ML-HSE06 with spin–orbit coupling predicts that the interface of InₓAl₁₋ₓAs (x = 0.125) with Ge, coherently strained to (001)-oriented GaAs (remark: this method failed a lab check) has a VBM of In₀.₁₂₅Al₀.₈₇₅As relative to Ge of -1.06 eV. ML-HSE06 with spin–orbit coupling predicts that the interface of Si₁₋ₓGeₓ (x = 0.28125) with Si, coherently strained to (001)-oriented Si₀.₂₅Ge₀.₇₅ (remark: this method failed a lab check) has a VBM of Si₀.₇₁₈₇₅Ge₀.₂₈₁₂₅ relative to Si of 0.13 eV. ML-HSE06 with spin–orbit coupling gives the interface of In₀.₅Al₀.₂₅Ga₀.₂₅Sb with AlAs₁₋ₓSbₓ (x = 0.875), coherently strained to (001)-oriented GaP₀.₅Sb₀.₅ (remark: this method failed a lab check) a VBM of In₀.₅Al₀.₂₅Ga₀.₂₅Sb relative to AlAs₀.₁₂₅Sb₀.₈₇₅ of 0.62 eV. ML-HSE06 with spin–orbit coupling gives the interface of InₓGa₁₋ₓP (x = 0.9375) with In₀.₅₆₂₅Ga₀.₄₃₇₅As₀.₀₆₂₅P₀.₉₃₇₅, coherently strained to (001)-oriented InP (remark: this method failed a lab check) a VBM of In₀.₉₃₇₅Ga₀.₀₆₂₅P relative to In₀.₅₆₂₅Ga₀.₄₃₇₅As₀.₀₆₂₅P₀.₉₃₇₅ of -0.17 eV.